Estimates, from a fitted model

For each compound: ML-estimated average volume per atom [Å³]; ML-estimated thermal conductivity [W/(m K)]
Na5SrHO4 = 14.27 2.6
Nb2K5S4Cl9 = 26.9 0.71
AlLaKI7 = 43.9 0.40
BaCdVO9As2 = 14.00 1.6
Mn4SiS2Cl4O8 = 16.86 1.5
monoclinic Cs6.6Rb0.4Cu6F19 (P21/c) = 17.62 1.1
Na5B2N3O13 = 11.93 1.6
SiB2H12O4F6 = 9.55 1.4
MnHf3N4 = 11.59 14
Re3O = 12.75 27
AlH6C6SN3O2 = 11.98 2.5
Tb2CaSi3O10 = 12.69 2.1
AgNa = 22.9 100
Rb2PHO4 = 15.73 1.0
Ir2Br2O3 = 17.60 9
HoSb2O6 = 12.94 7.3